ML-DFT (r2SCAN) gives NbNi5Cu2 in I4/mmm a free-carrier plasma frequency of 3.1 eV.
ML-DFT (r2SCAN) predicts that orthorhombic Sc3Mg2Sr3 in Immm has a free-carrier plasma frequency of 2.1 eV.